# Output of a DFT surrogate for real and hypothetical materials (not simulated directly)

## amorphous Ta25Sb23Te23Si29
ML-r²SCAN results
remark: a learned potential made the glass
static dielectric constant: 21

## amorphous Ga18Te63S19
ML-r²SCAN results
remark: a learned potential made the glass
static dielectric constant: 27

## amorphous As23Ge7Se52Te18
ML-r²SCAN results
remark: a learned potential made the glass
static dielectric constant: 13

## amorphous 69.5K2O–30.5TiO2 (mol%)
ML-r²SCAN results
remark: a learned potential made the glass
static dielectric constant: 10

## amorphous Ge42Sb18Te21Se19
ML-r²SCAN results
remark: a learned potential made the glass
static dielectric constant: 29

## amorphous Hf57Si37Ni6 oxynitride with 39% N
ML-r²SCAN results
remark: a learned potential made the glass
static dielectric constant: 16

## amorphous Si0.82Al0.18O0.995N0.61
ML-r²SCAN results
remark: a learned potential made the glass
static dielectric constant: 6.3

## amorphous Si0.84Zr0.16O1.286N0.476
ML-r²SCAN results
remark: a learned potential made the glass
static dielectric constant: 6.8

## amorphous Bi58P36As6 oxide
ML-r²SCAN results
remark: a learned potential made the glass
static dielectric constant: 19

## amorphous Hf70Ta19Zr11 oxide
ML-r²SCAN results
remark: a learned potential made the glass
static dielectric constant: 20

## amorphous Al50Sr32Si18 oxide
ML-r²SCAN results
remark: a learned potential made the glass
static dielectric constant: 9

## amorphous Ge21As23Te39Se17
ML-r²SCAN results
remark: a learned potential made the glass
static dielectric constant: 18